Machine-learning estimates, not calculations

## monoclinic HfO2, nearest-neighbour pair of the V_Hf defect and the Lu_Hf substitutional defect
estimated HSE06 results
complex binding energy for total charge -3: -0.02 eV

## β-Si3N4, La at a Si site paired with an extra, interstitial O atom
ML-predicted HSE06 results
binding energy for La_Si(+1) + O_i(0) → La_Si–O_i(+1): 1.52 eV